Estimates, from a fitted model

# ML-estimated highest phonon frequency [cm^-1]; ML-estimated melting temperature [kelvins]; ML-estimated thermal expansion coefficient [ppm/°C]
AlNaKH5: 1500, 755, 22
Y1.4Al0.6Na0.3O2.92: 800, 2105, 9
Gd5In3O12: 620, 2270, 8
HSrFO: 2800, 1119, 16
Hg0.9Cd0.1Te: 150, 904, 5.4
Fe3CdCr2Se8: 290, 1188, 10
Ag3Cr2NaO8: 890, 887, 19
Au2Cs3S4: 420, 907, 31
ZnCrO2: 620, 1916, 9
Sr2Fe0.4324Mn0.0376Ni0.5Te0.94O6: 760, 1747, 11
Li24Si136: 510, 1167, 6.4
Fe8CuHgSbCl10: 390, 839, 18
BaSc2Bi6Pb3S16: 310, 1217, 14
Fe2SrTe3: 240, 1272, 16
Pnma RbTeCN: 2200, 525, 33
Pnnm In0.25Al0.75S: 500, 1190, 14